Estimates, from a fitted model

For each compound: ML-estimated band gap [eV]; ML-estimated highest phonon frequency [cm^-1]; ML-estimated dielectric constant ε_∞
K2Si2Hg3S8 | 2.87 570 5.0
CuMgSnS4 | 1.31 370 7.3
Mn2SiO3Te | 3.12 880 4.45
Bi$_2$Ag$_6$Fe$_2$O$_9$ | 1.64 620 6.5
CdPb2I4 | 2.11 120 7.1
Hg$_3$Te$_2$BrCl | 2.40 250 6.3
Ge$_{0.1}$Pb$_{0.95}$Se$_{0.9}$S$_{0.05}$ | 0.29 84 21.0
CdAg2S4Sn | 1.82 350 6.1